Estimates, from a fitted model

# ML-estimated band gap [eV]; ML-estimated formation enthalpy [eV/atom]; ML-estimated bulk modulus [GPa]
GeSeS 2.55 -0.40 18
ErPd3O4 0.54 -1.6 190
Sr2TaMnNO5 1.83 -2.7 140
SrReH9 3.73 -0.22 26
Ge0.4Te0.2Pb0.6Se0.8 0.61 -0.39 39
CdCu2SiSe4 1.93 -0.48 69
Sn2BiSeSI3 1.39 -0.42 23
O11Ta2Tl4 2.41 -1.7 160
Sb2I2SeO11 3.58 -1.0 41
NdAg3O3 2.13 -1.4 90
Ba2GeO4 [R-3] 5.12 -2.8 75
H6PtCl6O20 3.48 -0.28 16
Cd0.97Pt0.03AlCl4 [P-42c] 4.29 -1.6 13
Tl3Ge2RuSe7 1.12 -0.37 24
Cu3As0.45Sb0.55S4 1.02 -0.26 75
PrAlH6 3.03 -0.33 59
Rb3Mo2O9 3.88 -2.0 23
YScV2Zn2O10 2.99 -2.8 110
ScAg0.24Cu2.76Se3 0.61 -0.80 69
Cs2W0.5Mo6.5O22 [C2/c] 2.77 -2.0 45
Ba3Tb2P4Se16 2.18 -1.2 30
Sb0.95Bi0.05F3 4.81 -2.4 19
Ag2Sn0.32Ge0.68S3 [Cc] 1.79 -0.31 50
AlSF 4.52 -2.4 67
KCu3Se2 1.20 -0.54 40
Sr0.7Ba1.3Mg0.2B2S5.2 3.44 -1.4 35
AlSb0.3As0.7 1.75 -0.48 69
ordered Mg0.5Zn0.5BeSe2 3.85 -1.0 70
Cs2LiBiCl6 3.47 -1.8 20
Sr3P2Se8 [P213] 2.31 -1.2 34
CsCeZnSe3 2.41 -1.7 23
SbOBr0.83I0.17 2.49 -1.1 25